Provenance: each value below was estimated by a machine-learned model emulating the named method, and none was calculated or measured. Some random noise has been added.

System: Ir(001) on Li2CO3(001) (zabuyelite structure) with 9.7 atoms of C per square nanometre trapped beneath the film (remark: this method failed a lab check: a work of adhesion's change between two substrates); functional: surrogate r2SCAN+rVV10; work of separation: 0.4 J/m2.
The value we adopt for the surrogate HSE06 binding energy of rutile TiO2 containing an extra C atom between lattice sites and the Cl_i defect as nearest neighbours (remark: all defects neutral) is 0.4 eV.
Question: For Pb(111) deposited over an amount of H equivalent to 1.50 ML on ruthenium diboride-type RuB2(110) (remark: not checked against measurements), what is the work of separation in surrogate r2SCAN? Answer: about 0.3 J/m².
Within the surrogate r2SCAN approximation, the relaxed separation work for the Ir(111)-on-CeO2(111) (fluorite structure) interface carrying 10.1 atoms of B per square nanometre (remark: not checked against measurements) takes the value 2.9 J/m².
The surrogate HSE06 prediction for the pair binding strength (energy by which the neutral pair lies below its separate neutral constituents) of a complex of Ta occupying one Si site and the Ni interstitial at nearest-neighbour separation in SiGe (F-43m) is 1.1 eV.
With exchange and correlation described by surrogate r2SCAN+rVV10, the interfacial work of separation for MoO2(010) (tugarinovite structure) covered first with O at a coverage of 1.12 ML and then with Al(111) (remark: this method has passed no lab check, and failed one on pairs that react) is 3.0 J/m2.
The surrogate r2SCAN prediction for the interface segregation energy (referenced to the dopant inside the semiconductor, negative if the best interface site attracts it) of the Mo interstitial at the plane of contact between ZrNi2Ga (relaxed from COD 1522464) and Ge(110) (remark: an idealized interface) is about -3.8 eV.
The short answer is that the surrogate r2SCAN interfacial work of separation for the Sb(0001)/Ta-ended Ta2N(10-11) (ε-Fe2N structure) interface with an amount of H equivalent to 0.56 ML (remark: not checked against measurements) is 2.12 J/m².
Q: What is the surrogate HSE06 binding energy (energy released when two neutral defects form a neutral pair) for a pair of adjacent defects in SiGe, ordered as zinc blende (the real alloy is random) comprising the B-on-Ge substitution and Zr at a site normally held by Ge? A: about 0.5 eV.
Within the surrogate r2SCAN approximation, the relaxed work of separation (cost per unit area of detaching the film, with the impurity on the more favourable face) for the Sn(100)-on-anti-anatase-type Mo2N(100) interface carrying 1.20 ML of P (remark: not checked against measurements) takes the value 0.4 J/m².
If surrogate HSE06 is used for SiGe containing the Hf_Ge substitutional defect and a single W interstitial as nearest neighbours, the resulting neutral-pair binding energy (positive when the pair is more stable than its separate neutral parts) is 1.1 eV.
The short answer is that the surrogate HSE06 defect binding energy (pair and separate parts all uncharged, positive means bound) for the first-neighbour pair formed by Sb on the Sn sublattice and a single W atom replacing Sn in SnO2 (P42/mnm) is 1.5 eV.
For a system consisting of the Ir(111)/ZnTiO3(0001) (ilmenite structure) interface with S at a dose of 6.8e14 cm^-2 (remark: this method failed a lab check: a work of adhesion's change between two substrates), the surrogate r2SCAN+rVV10 relaxed adhesion energy (work per area to split the interface, minimized over which surface keeps the impurity) is 0.58 J/m².
